La6CoRuIn2 (space group P21/m) was studied in ML-r²SCAN, where its plasma frequency equals 2.2 eV.
a-(ZnO)0.46(Y2O3)0.149(WO3)0.276(SnO2)0.115 was studied in ML-r²SCAN with HSE06's shift (remark: a learned potential made the glass; this method failed a lab check), where its predicted Tauc gap equals 4.0 eV.
Within ML-r²SCAN with HSE06 band edges, the VIr3/ZnTe(110) interface (remark: this method failed a lab check) is found to have an electron barrier of 1.1 eV.
Within ML-r²SCAN with HSE06's shift, a-Mg10As21Te69 (at.%) (remark: a learned potential made the glass; this method failed a lab check) is found to have a predicted Tauc gap of 0.8 eV.
Within ML-r²SCAN, DyZrN4 (space group P6/mmm) is found to have a phonon-limited resistivity at 300 K of 41 μΩ cm.
C20H18I4S4O2 (space group P-1) was studied in ML-r²SCAN+rVV10, where its hole mass equals 4 m_e.
Within ML-HSE06, Sr3ZrF10 (space group Cmcm) is found to have a predicted band gap of 8.3 eV.
Within ML-r²SCAN with HSE06 band edges, NiB on InAs(001) (remark: this method failed a lab check) is found to have an electron barrier of -0.4 eV.
Si0.1875Ge0.8125/Si0.46875Ge0.53125 on Si(001) was studied in ML-HSE06+SOC (remark: this method failed a lab check), where its electron barrier from the first layer into the second equals -0.1 eV.
AlHfTaO6(120) (space group P21/c) was studied in ML-r²SCAN, where its surface energy equals 1.4 J/m2.
Al3Sc(111) bonded to baddeleyite-structured HfO2(−111) was studied in ML-r²SCAN+rVV10 with HSE06 band edges, where its electron barrier equals 1.6 eV.
Cs2PbBrCl3 (space group I4mm) was studied in ML-r²SCAN+rVV10, where its hole mass equals 0.3 m_e.